Properties predicted by machine learning (not calculations)

- hexagonal cadmium(II) telluride (CdTe) (P6₃mc, #186), Li(Cd) defect: an ML model of the study of a defect (r2SCAN+rVV10, against HSE06's band edges) (remark: further charges may be stable) defect's formation energy in mid-gap, under the growth that favours it 0.16 eV
- monoclinic Be₂InSi₂N₅ (P2₁, #4), Cd(In) defect, at the defect's most favorable μ limit: ML-r2SCAN with HSE06 band edges (remark: further charges may be stable) formation energy with Fermi level in mid gap 0.86 eV
- monoclinic Ti₂Al₃Cu₉Ge₈Se₂₄ (C2, #5), Ni(Al) defect, at the defect's most favorable μ limit: ML-r2SCAN with HSE06 band edges (remark: further charges may be stable) formation energy with Fermi level in mid gap 0.53 eV
- orthorhombic BiSc₃S₆ (Pmn2₁, #31), Mg(Sc) defect: an ML model of the study of a defect (r2SCAN, against HSE06's band edges) (remark: further charges may be stable) defect's formation energy in mid-gap, under the growth that favours it 0.07 eV
- LiAgBeAl2S5 (P21), N on S's site, in the growth that favours it most: ML-r2SCAN+rVV10 with HSE06 band edges (remark: further charges may be stable) formation energy with Fermi level in mid gap 1.73 eV
- monoclinic lanthanum orthoborate (LaBO₃) (P2₁/m, #11), S(O) defect, at the defect's most favorable μ limit: ML-r2SCAN with HSE06 band edges (remark: further charges may be stable) formation energy with Fermi level in mid gap 1.45 eV
- orthorhombic lutetium scandium oxide (LuScO₃) (Pnma, #62), Scᵢ defect, at the defect's most favorable μ limit: ML-r2SCAN with HSE06 band edges (remark: further charges may be stable) formation energy with Fermi level in mid gap 1.70 eV
- rhombohedral Ca₃BaS₄ (R-3m, #166), N(S) defect: an ML model of the study of a defect (r2SCAN, against HSE06's band edges, with one trapped carrier's self-interaction removed) (remark: further charges may be stable) defect's formation energy in mid-gap, under the growth that favours it 1.79 eV
- monoclinic monocalcium gallate (CaGa₂O₄) (P2₁/c, #14), Li(Ca) defect, at the defect's most favorable μ limit: ML-r2SCAN with HSE06 band edges (remark: further charges may be stable) formation energy with Fermi level in mid gap 1.45 eV
- monoclinic GeSb₄S₇ (P2₁/m, #11), N(S) defect, at the defect's most favorable μ limit: ML-r2SCAN+rVV10 with HSE06 band edges (remark: further charges may be stable) formation energy with Fermi level in mid gap 2.06 eV
- monoclinic YWN₃ (C2/c, #15), C(N) defect, at the defect's most favorable μ limit: ML-r2SCAN with HSE06 band edges (remark: further charges may be stable) formation energy with Fermi level in mid gap 2.12 eV
- Cs2PaUSe6 (Fm-3m), Cs vacancy, in the growth that favours it most: ML-r2SCAN+rVV10 with HSE06 band edges (remark: further charges may be stable) formation energy with Fermi level in mid gap 0.75 eV
- rhombohedral Ba₆SnNb₄O₁₈ (R-3m, #166), N(O) defect, at the defect's most favorable μ limit: ML-r2SCAN with HSE06 band edges (remark: further charges may be stable) formation energy with Fermi level in mid gap 2.23 eV
- monoclinic TaVO₅ (P2₁/c, #14), Taᵢ defect, at the defect's most favorable μ limit: ML-r2SCAN with HSE06 band edges (remark: further charges may be stable) formation energy with Fermi level in mid gap -1.70 eV
- monoclinic Mg₂Cd₂TeSe₃ (C2, #5), N(Te) defect, at the defect's most favorable μ limit: ML-r2SCAN+rVV10 with HSE06 band edges (remark: further charges may be stable) formation energy with Fermi level in mid gap 2.29 eV
- Sc2Si2O7 (Fd-3m), P on Si's site, in the growth that favours it most: ML-r2SCAN with HSE06 band edges (remark: further charges may be stable) formation energy with Fermi level in mid gap 0.86 eV
- CoMoTaO6 (P21212), Ta on Co's site, in the growth that favours it most: ML-r2SCAN+rVV10 with HSE06 band edges (remark: further charges may be stable) formation energy with Fermi level in mid gap 1.04 eV
- cubic Ca₃ZnSe₄ (P-43m, #215), Se(Zn) defect, at the defect's most favorable μ limit: ML-r2SCAN+rVV10 with HSE06 band edges (remark: further charges may be stable) formation energy with Fermi level in mid gap 1.38 eV
- orthorhombic PNF₂ (Cmc2₁, #36), As(P) defect: an ML model of the study of a defect (r2SCAN+rVV10, against HSE06's band edges, with one trapped carrier's self-interaction removed) (remark: further charges may be stable) defect's formation energy in mid-gap, under the growth that favours it 1.54 eV
- cubic Bi₁₂SnO₂₀ (I23, #197), Hᵢ defect: an ML model of the study of a defect (r2SCAN, against HSE06's band edges) (remark: further charges may be stable) defect's formation energy in mid-gap, under the growth that favours it 0.19 eV
- monoclinic NdAgSe₂ (P2₁/c, #14), N(Se) defect, at the defect's most favorable μ limit: ML-r2SCAN with HSE06 band edges (remark: further charges may be stable) formation energy with Fermi level in mid gap 3.15 eV
- tetragonal BaAgTeF (P4/nmm, #129), V(Te) defect, at the defect's most favorable μ limit: ML-r2SCAN+rVV10 with HSE06 band edges (remark: further charges may be stable) formation energy with Fermi level in mid gap 1.88 eV
- tetragonal Cu₂InGaS₄ (I-4, #82), V(S) defect, at the defect's most favorable μ limit: ML-r2SCAN+rVV10 with HSE06 band edges (remark: further charges may be stable) formation energy with Fermi level in mid gap 1.33 eV
- monoclinic Hg₂Ge₂AsP₃ (C2, #5), Coᵢ defect, at the defect's most favorable μ limit: ML-r2SCAN with HSE06 band edges (remark: further charges may be stable) formation energy with Fermi level in mid gap 2.41 eV